Surrogate-model predictions

| crystal | theory | remark | ideal work of separation [J m-2] |
|---|---|---|---|
| ZrGe(001)/Pt2Si(112) interface | ML-r²SCAN+rVV10 | - | 2.7 |
| Pm-3m HoRh(111) on I4/mcm Ir3Si(110) | ML-r²SCAN+rVV10 | - | 4.4 |
| Pd(001) on YAlO3(100) (orthorhombic perovskite structure) | ML-r²SCAN+rVV10 | this method failed a lab check: a work of adhesion's change between two substrates | 1.5 |
| Hf3Si2(100)/Tm(0001) interface | ML-r²SCAN+rVV10 | - | 3 |
| P63/mmc Tm(0001) on P4/mmm FePt(100) | ML-r²SCAN+rVV10 | - | 4.4 |
| BaGeO3(001)/MgO(100) interface | ML-r²SCAN+rVV10 | - | 0.7 |
| R-3m Bi(01-12) on Fm-3m TaC(100) | ML-r²SCAN+rVV10 | - | 1 |
| Ce(001)/O-terminated PdCoO2(0001) interface | ML-r²SCAN+rVV10 | this method has passed no lab check, and failed one on pairs that react | 5.4 |
| LaBi(100)/LuRh2(100) interface | ML-r²SCAN+rVV10 | - | 2 |
| RuAl(100)/LaRh2(111) interface | ML-r²SCAN+rVV10 | - | 3.7 |
| BaZrN2(001)/PbSe(110) interface | ML-r²SCAN+rVV10 | - | 0.7 |
| YGe3(001)/TiSi2(021) (Cmcm) interface | ML-r²SCAN+rVV10 | - | 1.9 |
| Pd3P2S8(0001)/Te(10-10) interface | ML-r²SCAN+rVV10 | - | 0.2 |
| La2Zr2O7(110)/Li2CeP2(10-11) interface | ML-r²SCAN+rVV10 | - | 0.8 |
| Ta2C(0001)/ZnF2(101) interface | ML-r²SCAN+rVV10 | this method failed a lab check: work of separation | 2 |
| tetragonal MoO2(001)/MoGe2(100) interface | ML-r²SCAN+rVV10 | - | 1.5 |
| Rh2P(110)/Ti5Se4(100) interface | ML-r²SCAN+rVV10 | - | 1.4 |
| C2/m NbAs2(001) on Immm Ti3B4(001) | ML-r²SCAN+rVV10 | - | 3.2 |
| HfSiS(001)/SrMoO4(001) interface | ML-r²SCAN+rVV10 | this method failed a lab check: work of separation | 0.4 |
| NiGe(001)/PtGe2(101) interface | ML-r²SCAN+rVV10 | - | 2 |
| Bi(0001)/MoO2(100) interface | ML-r²SCAN+rVV10 | this method has passed no lab check, and failed one on pairs that react | 0.6 |
| hexagonal NbN(10-10)/CuPN2(110) interface | ML-r²SCAN+rVV10 | this method failed a lab check: work of separation | 0.8 |
| Fm-3m CdF2(111) on P-3m1 SnSe2(0001) | ML-r²SCAN+rVV10 | - | 0.4 |
| PaIr3(111)/YCu5(0001) interface | ML-r²SCAN+rVV10 | - | 4.1 |